# Predictions of a model fitted to DFT

* Na2Rh2In (space group P-3m1, No. 164): ML-r2SCAN+rVV10 enthalpy of formation 0.00 eV per atom
* KBi2S3Cl (space group P21/m): ML-DFT-r2SCAN enthalpy of formation -0.93 eV per atom
* Pr2MgSn (space group P2_1/m, No. 11): ML-DFT-r2SCAN enthalpy of formation -0.53 eV per atom
* PuFe2O9 (space group P-1): ML-DFT-r2SCAN enthalpy of formation -1.44 eV per atom
* Cu4S3Br (space group Pmn21): ML-DFT-r2SCAN enthalpy of formation -0.31 eV per atom
* CaCo2Ni (space group P4/mmm): ML-DFT-r2SCAN enthalpy of formation 0.13 eV per atom
* Sc4In (space group I4/m): ML-DFT-PBEsol enthalpy of formation -0.20 eV per atom
* Sc15TiO24 (space group P4/mmm, No. 123): ML-DFT-r2SCAN enthalpy of formation -3.79 eV per atom
* MgSc5O8 (space group F-43m, No. 216): ML-DFT-r2SCAN enthalpy of formation -3.57 eV per atom
* WSe7F48 (space group Immm, No. 71): ML-HSE06+D3 enthalpy of formation -1.75 eV per atom
* LaSc2Mg3 (space group P4/mmm, No. 123): ML-DFT-r2SCAN enthalpy of formation -0.05 eV per atom
* Be2SnSiAs4 (space group I-4, No. 82): ML-DFT-r2SCAN enthalpy of formation -0.25 eV per atom
* Zr4Pb3Al2 (space group P3m1, No. 156): ML-DFT-r2SCAN enthalpy of formation -0.34 eV per atom
* LiCuSiS3 (space group P4_2/mnm, No. 136): ML-r2SCAN+rVV10 enthalpy of formation -0.84 eV per atom
* Cd2AlTaO6 (space group Pmma, No. 51): ML-DFT-HSE06 enthalpy of formation -2.26 eV per atom
* AlVTe4Pd2 (space group F-43m): ML-DFT-r2SCAN enthalpy of formation -0.40 eV per atom